However they are worded, all statements below give machine-learned estimates of the named method's results, not calculations or measurements. Some random noise has been added.

ML-predicted HSE predicts the pairwise binding energy for a complex of the hafnium adatom and the Bi_Mo substitutional defect at nearest-neighbour separation in ML MoSe2 (remark: all defects neutral) to be 4.84 eV.
System: antimony on a host lattice site where Hf meets Si(001) (remark: an idealized interface); functional: ML-predicted r²SCAN; segregation energy (minimum dopant energy over interface sites minus its energy within the semiconductor): about -1.1 eV.
Question: For Bi on N's site next to Cr on Ga's site in wurtzite GaN (P63mc), what is the E$_{bind}$ (> 0 is attractive) for neutral defects in ML-predicted HSE? Answer: 1.1 eV.
Result for a layer of In(101) on a substrate of TaN(110) (rock salt type) with oxygen at a coverage of 1.09 ML sandwiched between them (remark: not checked against measurements), ML-predicted r²SCAN level, relaxed work of separation: 0.2 J m-2.
In the case of the Pd-Bi pair (Pd$_{\mathrm{i}}$–Bi$_{\mathrm{O}}$) in rhombohedral perovskite LaAlO$_3$, the binding energy of the complex (positive if bound) for neutral defects from ML-predicted HSE is about 3.8 eV.
In the ML-predicted r²SCAN description of an overlayer of W(110) on wurtzite-structured ZnO(10-10) with 6.0 atoms of nitrogen per square nanometre at the buried interface (remark: not checked against measurements), the relaxed separation work (lower of the values for leaving the impurity on the film or on the substrate) is about 1.2 J m-2.
This section concerns TiO2-terminated cubic perovskite-structured SrTiO3(001) coated with TiN(001), with titanium at a dose of 5.3e14 cm^-2 at the boundary (remark: this method failed a lab check: a work of adhesion's change between two substrates), whose relaxed work of adhesion in ML-predicted r²SCAN+rVV10 is 1.8 J m-2.
Property: solute segregation energy (energy with the dopant at its preferred interface site less that with it in the semiconductor); system: an extra fluorine atom between lattice sites at the buried interface of YZn3-covered Si(110) (remark: an idealized interface); ML-predicted r²SCAN value: -2.4 eV.
Turning to P on O's site next to Pd on Al's site in theta-Al2O3 (C2/m), the ML-predicted HSE binding energy (positive if they attract) (between neutral defects) amounts to about 1.29 eV.
Going by ML-predicted HSE, the E_bind for neutral defects (positive = bound) for substitutional Bi on the O site paired with Au at an interstitial site (Bi_O–Au_i) in quartz (SiO2) (No. 154) should be 0.55 eV.
For a system consisting of the Si-Pt pair (Si(Sr)–Pt(Sr)) in tetragonal strontium titanium oxide (I4/mcm, tetragonal), the ML-predicted HSE association energy for neutral defects (isolated defects minus complex) is 0.43 eV.
Our ML-predicted HSE estimate of the binding energy Eb (neutral pair from neutral constituents, energy released on pairing) for vanadium at a substitutional site adjacent to a W interstitial defect in α-germanium is about 1.7 eV.
We consider the 1NN complex of the sodium-on-Te substitution with the V_Te defect in ML MoTe2, for which the ML-predicted HSE pair stabilization energy (energy saved by combining two neutral defects into a neutral complex) is about 0.7 eV.
In ML-predicted r²SCAN+rVV10, the work of adhesion (energy per area to part the interface into relaxed surfaces, leaving the impurity where the energy is lower) associated with W(110) deposited over 2.7 atoms/nm² of nitrogen on orthorhombic perovskite-structured YAlO3(010) (remark: this method failed a lab check: a work of adhesion's change between two substrates) is 2.80 J m-2.
The ML-predicted r²SCAN value of the segregation energy (negative when the best interface site is more stable than a site inside the semiconductor) for lithium at an interstitial site in the interfacial region of a-Hf0.7Al0.3O1.59N0.18/SiGe(001) (remark: an idealized interface; a learned potential made the glass) is -1.9 eV.
ML-predicted HSE | germanium (Ge) containing the H_i defect attached to the Mg4V complex | interstitial detachment energy (cost of moving the added interstitial far from the cluster, all species neutral) | 3.1 eV
Evaluating the work of separation after relaxation for an interface holding 12.9 chlorine atoms per square nanometre between Sb(0001) and TaN-terminated TaN(11-21) (ε-TaN type) (remark: not checked against measurements) with ML-predicted r²SCAN gives about 0.5 J m-2.
With the ML-predicted r²SCAN functional, the separation energy per unit area (after relaxation, impurity kept on the side that minimizes the energy) for Pt(001)/ZrO2(001) (tetragonal zirconia type) with an amount of fluorine equivalent to 0.38 ML between film and substrate (remark: not checked against measurements) works out to about 1.2 J m-2.
